Machine-learning estimates, not calculations

Task: estimate the surrogate r2SCAN+rVV10 result for ZrSiS(001) (P4/nmm) deposited on Mo$_{2}$C(101) (Pbcn).
Answer: ideal work of separation (W$_{sep}$) 2 J m-2

Q: What does surrogate r2SCAN+rVV10 give for I4/mmm TiGa3(101) on R-3m LiPb(11-20)?
A: The ideal work of separation (W$_{sep}$) is 1.5 J m-2.

Q: What does surrogate r2SCAN+rVV10 give for HfTe$_{2}$(0001) (P$\bar{3}$m1) deposited on Ni$_{3}$P(110) (I$\bar{4}$)?
A: The ideal work of separation (W$_{sep}$) is 0.9 J m-2.

Task: estimate the surrogate r2SCAN+rVV10 result for C(111) (Fd$\bar{3}$m) deposited on SiC(110) (F$\bar{4}$3m).
Answer: ideal work of separation (W$_{sep}$) 5.8 J m-2

Q: What does surrogate r2SCAN+rVV10 give for Fm-3m TbN(100) on C2/m MgMoO4(110)?
A: The ideal work of separation (W$_{sep}$) is 1 J m-2.

Task: estimate the surrogate r2SCAN+rVV10 result for Pm-3m YbPd(110) on P63/mmc ZrNi3(10-10).
Answer: ideal work of separation (W$_{sep}$) 3 J m-2

Task: estimate the surrogate r2SCAN+rVV10 result for P63/mmc Zr2InN(0001) on P4/mmm TiAl(110).
Answer: ideal work of separation (W$_{sep}$) 3.7 J m-2

Task: estimate the surrogate r2SCAN+rVV10 result for I4/mcm CuAl2(101) on P-3m1 Sc2C(0001).
Answer: ideal work of separation (W$_{sep}$) 2.9 J m-2

Q: What does surrogate r2SCAN+rVV10 give for P6/mmm YSi2(11-20) on Pnma Ca2GeO4(101) (remark: this method failed a lab check: work of separation)?
A: The ideal work of separation (W$_{sep}$) is 1.2 J m-2.

Task: estimate the surrogate r2SCAN+rVV10 result for CsPbBr$_{3}$(100) (Pm$\bar{3}$m) deposited on GeTe(11$\bar{2}$0) (R3m).
Answer: ideal work of separation (W$_{sep}$) 0.4 J m-2

Task: estimate the surrogate r2SCAN+rVV10 result for RuAl(100) (Pm$\bar{3}$m) deposited on NdAlO$_{3}$(01$\bar{1}$2) (R$\bar{3}$c) (remark: this method failed a lab check: work of separation).
Answer: ideal work of separation (W$_{sep}$) 1.9 J m-2

Q: What does surrogate r2SCAN+rVV10 give for NiS(02$\bar{2}$1) (R3m) deposited on Ga$_{2}$AsP(100) (P$\bar{4}$m2) [zincblende (110)] (remark: this method failed a lab check: work of separation)?
A: The ideal work of separation (W$_{sep}$) is 1.2 J m-2.